| Formula | Method | Specific interface energy γ_i [J/m2] |
|---|---|---|
| NbNi3 on AlGaN2(0001) | ML-r2SCAN | 1.97 |
| ZrSi₂/InGaP₂(110) Schottky junction | ML-r2SCAN | 0.32 |
| Mg₂Cu/InGaAs₂(001) Schottky junction | ML-r2SCAN | 0.07 |
| Nb₄N₅/AlAs(001) Schottky junction | ML-r2SCAN | 1.27 |
| Au₃In/ZnSe(001) Schottky junction | ML-r2SCAN | 0.43 |
| WRh₃/6H-SiC(0001̄) Schottky junction | ML-r2SCAN | 0.56 |
| TaS₂/F-terminated diamond(100) Schottky junction | ML-r2SCAN | -3.03 |
| Rh2Ge on Cd2SeTe(001) | ML-r2SCAN | 0.95 |
| Ni₂Ge/O-terminated diamond(110) Schottky junction | ML-r2SCAN | 1.28 |
| YPt₂/O-terminated diamond(111) Schottky junction | ML-r2SCAN | -3.37 |
| Pd₂Ga/diamond(110) Schottky junction | ML-r2SCAN | 4.75 |
| Zr₂Ni/F-terminated diamond(111) Schottky junction | ML-r2SCAN | -4.29 |
| YIn₃/BP(110) Schottky junction | ML-r2SCAN | 1.22 |
| HfC on CdS(0001) | ML-r2SCAN | -0.43 |
| Cu2As on AlGaN2(000-1) | ML-r2SCAN | 1.65 |
| WN/BAs(001) Schottky junction | ML-r2SCAN | -0.94 |
| TaB2 on Si(001) | ML-r2SCAN | 1.42 |
| Zr/InAs(110) Schottky junction | ML-r2SCAN | -1.65 |
| TaMoN/InP(100) Schottky junction | ML-r2SCAN | 0.36 |
| HfC/Ge(110) Schottky junction | ML-r2SCAN | 0.90 |
| NbAl3 on diamond(111) | ML-r2SCAN | 3.33 |
| PdGa₅/GaAs(110) Schottky junction | ML-r2SCAN | 0.61 |
| MoP/CdZnTe₂(001) Schottky junction | ML-r2SCAN | 1.36 |
| ZrIr3 on 3C-SiC(001) | ML-r2SCAN | 1.69 |
| NbAl3 on InAs(001) | ML-r2SCAN | 1.17 |
| Mg2Au on In2AsP(110) | ML-r2SCAN | 0.34 |
| PtZn/6H-SiC(0001̄) Schottky junction | ML-r2SCAN | 1.25 |
| ScNiSi/SiGe(100) Schottky junction | ML-r2SCAN | 0.79 |
| Pd₃B/SiGe(100) Schottky junction | ML-r2SCAN | -0.21 |
| PtSi/AlN(101̄0) Schottky junction | ML-r2SCAN | 1.70 |
| ScPd₃/H-terminated diamond(110) Schottky junction | ML-r2SCAN | 0.46 |
| TiCu₂Al/CdS(0001) Schottky junction | ML-r2SCAN | 0.00 |